Estimated by a model fitted to DFT

Formula & Theory & Remark & W$_{sep}$ [J/m^2] \\
\hline
hexagonal InN(10$\bar{1}$0) covered by orthorhombic IrSi(011) & ML-estimated r2SCAN+rVV10 & this method failed a lab check: work of separation & 3.1 \\
rhombohedral RbLuSe$_{2}$(10$\bar{1}$4) covered by cubic CuI(110) & ML-estimated r2SCAN+rVV10 & - & 0.4 \\
rhombohedral Mo$_{3}$Te$_{4}$(10$\bar{1}$1) covered by hexagonal Tm(0001) & ML-estimated r2SCAN+rVV10 & - & 2.5 \\
Pt(111) in contact with Co-terminated CoSi(111) & ML-estimated r2SCAN+rVV10 & this method has passed no lab check, and failed one on pairs that react & 3.8 \\
Au(111) in contact with RuB$_{2}$(210) & ML-estimated r2SCAN+rVV10 & this method has passed no lab check, and failed one on pairs that react & 2.7 \\
cubic BaSnO$_{3}$(100) covered by cubic Rh(100) & ML-estimated r2SCAN+rVV10 & this method failed a lab check: work of separation & 2.3 \\
orthorhombic BaMgF$_{4}$(010) covered by cubic BaO(100) & ML-estimated r2SCAN+rVV10 & - & 0.4 \\
cubic LaN(100) covered by cubic TiTc(110) & ML-estimated r2SCAN+rVV10 & this method failed a lab check: work of separation & 2.1 \\
hexagonal Ti$_{2}$GaN(0001) covered by orthorhombic Ni$_{3}$B(010) & ML-estimated r2SCAN+rVV10 & - & 5.7 \\
P42/mnm TaO2(100) on P4132 Ta3Al2C(110) & ML-estimated r2SCAN+rVV10 & - & 2.1 \\
tetragonal ThOS(001) covered by cubic LaCd(110) & ML-estimated r2SCAN+rVV10 & this method failed a lab check: work of separation & 1.2 \\
tetragonal PbBrF(001) covered by tetragonal MnPt(001) & ML-estimated r2SCAN+rVV10 & this method failed a lab check: work of separation & 0.7 \\